crystal & method & unrelaxed work of separation W$_{sep}$ [J m-2] \\
\hline
monolayer MoSe2 on NiTe2 & ML-r2SCAN+rVV10 & 0.30 \\
Cu (111)–1L ZrS$_{3}$ interface & ML-r2SCAN+rVV10 & 1.50 \\